Estimates, from a fitted model

For each compound: ML-estimated out-of-plane lattice constant [ångströms]; ML-estimated thermal conductivity [W/(m K)]; ML-estimated atomic volume [Å^3]; ML-estimated formation enthalpy [eV/atom]
trigonal Na3TbV2O8 (P-3) | 6.32 2.40 14.1 -2.69
I41/a Eu0.51Sr0.49MoO4 | 12.38 2.90 14.2 -2.71
tetragonal Sm2Co5B9 (I4/mmm) | 8.19 19.2 10.1 -0.50
R-3m K6Na2HfH24Cr6O36 | 11.00 1.63 12.0 -1.55
tetragonal CrSiB2Ru4 (I4/mcm) | 6.26 15.6 11.3 -0.40
tetragonal RbHoC8O8 (P4/mcc) | 10.31 2.83 13.1 -1.25
P-421m CaEu2Si2O7 | 6.41 2.88 14.3 -3.39
tetragonal Dy0.01La0.99MnSbO (P4/nmm) | 9.75 3.93 22 -1.94
P-6m2 YRe6As4 | 4.953 8.4 16.0 -0.26
P-31c K3CrBr6 | 13.70 0.72 33 -1.63
tetragonal K0.7DyAg0.3Sb2 (P4/nmm) | 12.57 10.3 30 -0.82
hexagonal Mn2.94Sn0.25Ge0.75 (P63/mmc) | 4.635 5.8 14.0 -0.12
tetragonal BaNiS2O8 (P43212) | 14.71 3.01 12.6 -2.01
rhombohedral LaCo0.8Ni0.2O3 (R-3c) | 17.21 3.30 11.3 -2.58
hexagonal Nb0.12Ta0.88Se2 (P63/mmc) | 19.01 4.45 22 -0.92
rhombohedral strontium hexafluorozirconate (R-3m) | 8.60 2.05 13.5 -4.12
hexagonal EuGa2N2 (P63/mmc) | 11.12 9.5 14.5 -0.88
R3c NiPb0.99Cd0.01O3 | 14.47 4.84 11.6 -1.09
tetragonal Ba2PtSi2O7 (P-421m) | 5.56 2.72 15.3 -2.89
tetragonal Zr0.91Co0.09O2 (P42/nmc) | 8.21 4.52 11.3 -3.56
tetragonal Ge0.629Si0.111V0.21O2 (P42/mnm) | 7.34 6.4 10.2 -2.15
rhombohedral Sr8Re2Mo3O24 (R-3m) | 23.05 1.50 13.7 -2.63
tetragonal LaPd0.27Au0.73Sb2 (P4/nmm) | 11.80 11.5 26 -0.87
tetragonal PrAl2Zn1.7P0.3 (I4/mmm) | 13.19 21.8 19.2 -0.55
R-3 C6H4Br5Ti2S4 | 9.99 1.87 19.9 -0.38
P4/mmm V3Cu | 6.01 11.6 13.4 0.01
trigonal K25Sb3O18 (P-3) | 8.81 1.42 20 -1.58
hexagonal B3OAl5 (P63/mcm) | 9.27 30.1 11.7 -0.62
rhombohedral Rb2LiCrF6 (R-3m) | 14.13 1.48 14.3 -3.13
tetragonal SrNaZr2F11 (I41/a) | 14.21 1.36 13.6 -3.95
rhombohedral Ge0.616Zn0.264Zr0.005Sb0.1Te (R3m) | 19.69 0.96 28 -0.28
tetragonal BaEuFe2O5 (P4/nmm) | 9.52 3.29 13.2 -2.49